Machine-learning estimates for known or invented materials (not calculations)

a-Ga0.75Ti0.25O1.63; ML-DFT-r2SCAN (remark: a learned potential made the glass); εs 14
a-Ge0.48Se0.37Ga0.1As0.05; ML-DFT-r2SCAN (remark: a learned potential made the glass); εs 20
a-Si0.44S0.33Te0.23; ML-DFT-r2SCAN (remark: a learned potential made the glass); εs 8
amorphous tantalum aluminum zirconium oxynitride (Ta0.5Al0.37Zr0.13O1.142N0.615); ML-DFT-r2SCAN (remark: a learned potential made the glass); εs 19
amorphous Ge58Sn42 oxide; ML-DFT-r2SCAN (remark: a learned potential made the glass); εs 10
a-Sn0.35Ge0.33Sb0.32; ML-DFT-r2SCAN (remark: a learned potential made the glass); εs 33
amorphous Ti54Ge18Mo15Si13 oxide; ML-DFT-r2SCAN (remark: a learned potential made the glass); εs 15
a-Hf0.75Mg0.13P0.12O1.93; ML-DFT-r2SCAN (remark: a learned potential made the glass); εs 16
a-Ca0.76Te0.18Hf0.06Ox; ML-DFT-r2SCAN (remark: a learned potential made the glass); εs 15
a-Te0.54S0.27Si0.19; ML-DFT-r2SCAN (remark: a learned potential made the glass); εs 15
a-Se0.61In0.37Al0.02; ML-DFT-r2SCAN (remark: a learned potential made the glass); εs 18
a-Si0.6Al0.33Sr0.07O1.76; ML-DFT-r2SCAN (remark: a learned potential made the glass); εs 5.5